Properties predicted by machine learning for possibly hypothetical materials (not calculations).

We ran ML-HSE on InBi2Y5Se12 (space group C2/c) and found that its estimated band gap is 1.75 eV.
When SnGe7F32 (space group R-3) is calculated with ML-HSE, the estimated band gap is 6.80 eV.
When Cr3Ti3S8 (space group P63/mmc) is calculated with ML-HSE, the estimated band gap is 0.00 eV.
When Mg3SrGe4Sb6P2 (space group Ima2) is calculated with ML-HSE, the estimated band gap is 0.64 eV.
We ran ML-HSE on Au6Cs4S5 (space group R3c) and found that its estimated band gap is 3.16 eV.
When CoInTb3LaTe (space group P-6m2) is calculated with ML-HSE (remark: 4f levels left out), the estimated band gap is 0.00 eV.
We ran ML-HSEsol on Mn4BaO5 (space group P4/n) and found that its estimated band gap is 2.51 eV.
We ran ML-HSE on BeIn3Sn2Se6 (space group P-4) and found that its estimated band gap is 0.00 eV.
We ran ML-DD-r²SCANH with spin-orbit coupling on Al19Zn20As18P3S20 (space group Cm) and found that its estimated band gap is 1.94 eV.
When AlCa3P3 (space group C2/m) is calculated with ML-GW (G0W0@r²SCAN), the estimated band gap is 2.29 eV.
We ran ML-HSE on Cr2In3O8 (space group C2/c) and found that its estimated band gap is 1.42 eV.
We ran an ML model of an optimally tuned hybrid with spin-orbit coupling on CdLaI2Cl2 (space group Ibam) and found that its estimated band gap is 2.17 eV.